{"formula": "SrCrIrP₂ (strontium chromium iridium phosphide)", "sg": "I4̄m2", "xc": "ML-r²SCAN", "predicted bandgap [eV]": 0.00}